Calculated results with some random noise added

zinc-blende SiGe, B_Ge–V_Si pair, chemically ordered alloy / approximate HSE06 / E(2-/1-) - E_VBM 0.62 eV
gallium(III) antimonide, Be_Ga–V_Ga pair / approximate HSE06 (remark: Be_Ga–v_Ga(-1) may not be converged) / E(2-/1-) - E_VBM 0.11 eV
rhombohedral lanthanum aluminium oxide (R-3c), Hf_Al–V_O pair / approximate HSE06 / acceptor ionization energy (1-/0) 5.26 eV
m-zirconium(IV) oxide, Nb_Zr–Hᵢ pair / approximate HSE06 / acceptor ionization energy (1-/0) 4.24 eV
aluminium nitride, Ga_Al–Hᵢ pair / approximate HSE06 / E(1-/1+) - E_VBM 3.26 eV
beta-trisilicon tetranitride (P6₃/m), Hf_Si–Mg_Si pair / approximate HSE06 / acceptor ionization energy (1-/0) 1 eV
wurtzite GaN (P63mc), vacancy of Ga next to interstitial F / approximate HSE06 (remark: v_Ga–F_i(-4) may not be converged; v_Ga–F_i can rearrange into a lower defect) / E(4-/2-) - E_VBM 3.54 eV
2H-tungsten(IV) selenide (P6₃/mmc), N_Se–Ta_W pair / approximate HSE06 / acceptor ionization energy (1-/0) 0.21 eV
monoclinic hafnium(IV) oxide, La_Hf–Fᵢ pair / approximate HSE06 (remark: the host may rearrange around La_Hf–F_i(0)) / E(2-/0) - E_VBM 1.8 eV
α-aluminum(III) oxide, Ca_Al–Si_Al pair / approximate HSE06 / E(0/1+) - E_VBM 0.81 eV
quartz-type germanium(IV) oxide, N_O–V_O pair / approximate HSE06 (remark: N_O–v_O(0) has rearranged away from the named sites; N_O–v_O(-1) has rearranged away from the named sites) / acceptor ionization energy (1-/0) 4 eV
diamond-cubic Ge (Fd-3m), N on Ge's site next to interstitial H / approximate HSE06 (remark: N_Ge–H_i(-1) may not be converged) / acceptor ionization energy (1-/0) 0.89 eV